Estimated by a model fitted to DFT

{"formula": "3C-SiC", "case": "-2 state of S atom at an interstitial site", "xc": "estimated r2SCAN", "migration enthalpy [eV]": 1.81}
{"formula": "2H-MoS2", "case": "nearest-neighbor pair of a tin atom occupying a molybdenum site and indium in place of one molybdenum atom", "xc": "estimated HSE06", "binding energy (attraction positive) for In_Mo(-2) + Sn_Mo(-1) → In_Mo–Sn_Mo(-3) [eV]": -0.57}
{"formula": "argutite (GeO2)", "case": "Ba_Ge-Be_i pair", "xc": "ML-HSE06", "remark": "shallow levels aren't counted", "+1/0 charge-state transition energy above the VBM [eV]": 0.98}
{"formula": "tetragonal rutile SnO2", "case": "Al on Sn's site next to Zr on Sn's site", "xc": "ML-estimated HSE06", "binding energy for E_F pinned at the conduction band's bottom [eV]": 0.07}